# Neural-network predictions for possibly hypothetical materials

ML-r2SCAN+rVV10 with HSE06 band edges predicts that I41/a SrMoO4(001) on P42/mnm TiO2(101) has a valence band discontinuity ΔE_v (positive if higher in SrMoO₄) of -1.58 eV.
ML-r2SCAN+rVV10 with HSE06 band edges predicts that the germanium monosulfide (001)/ε-GaSe(0001) heterojunction has a valence band discontinuity ΔE_v (positive if higher in GeS) of 0.36 eV.
ML-r2SCAN+rVV10 with HSE06 band edges predicts that the RbNdO₂(10-14)/indium arsenide (110) heterojunction (remark: 4f levels left out) has a valence band discontinuity ΔE_v (positive if higher in RbNdO₂) of -1.37 eV.
ML-r2SCAN+rVV10 with HSE06 band edges gives the Ca₃PN(110)/zirconium trisulfide (001) heterojunction a valence band discontinuity ΔE_v (positive if higher in Ca₃PN) of 1.54 eV.